Estimates for ideal, clean interfaces

compound, functional, remark, result
Cmcm TiSi2(010) on Cmcm Pd3Te2(010), ML-r2SCAN+rVV10, -, ideal work of separation (W_sep) 3 J/m²
platinum(001)/Sr-terminated cubic perovskite-structured SrVO3(001), ML-r2SCAN+rVV10, "this method has passed no lab check, and failed one on pairs that react", separation work 1.64 J/m²
Sr3P4(110) [Fdd2] on sodium chloride (110) [Fm-3m], ML-r2SCAN+rVV10, -, ideal work of separation (W_sep) 0.55 J/m²
Ta2GaC(0001) [P63/mmc] on calcium hydride bromide (001) [P4/nmm], ML-r2SCAN+rVV10, this method failed a lab check: work of separation, ideal work of separation (W_sep) 0.32 J/m²
hafnium carbide (100) [Fm-3m] on tantalum trisulfide (10-2) [P21/m], ML-r2SCAN+rVV10, -, ideal work of separation (W_sep) 1.02 J/m²
CuZn(110)/W5Si3-structured pentatungsten trisilicide (101), ML-r2SCAN+rVV10, "this method has passed no lab check, and failed one on pairs that react", separation work 3.13 J/m²
Ta5Ge3(101) [I4/mcm] on AuZn(110) [Pm-3m], ML-r2SCAN+rVV10, -, ideal work of separation (W_sep) 2.6 J/m²
P63/mcm Y5Si3(10-10) on P63/mmc SrAgP(10-10), ML-r2SCAN+rVV10, this method failed a lab check: work of separation, ideal work of separation (W_sep) 1.67 J/m²
boron arsenide (110) [F-43m] on CaAgP(10-10) [P-62m], ML-r2SCAN+rVV10, -, ideal work of separation (W_sep) 1.24 J/m²
Os(0001) on SrMoO3(110) (cubic perovskite structure), ML-r2SCAN+rVV10, "this method has passed no lab check, and failed one on pairs that react", separation work 2.32 J/m²
bismuth indate (110) [Pna21] on cesium lead chloride (100) [Pm-3m], ML-r2SCAN+rVV10, -, ideal work of separation (W_sep) 0.53 J/m²
potassium(110)/scheelite-structured hafnium germanate (001), ML-r2SCAN+rVV10, this method failed a lab check: a work of adhesion's change between two substrates, separation work 0.73 J/m²